Calculated results with some random noise added

monoclinic HfO₂ (P2₁/c), Sc_Hf-Mg_Hf by approximate DFT-HSE06 → acceptor level (0/−1) above Ev 0.98 eV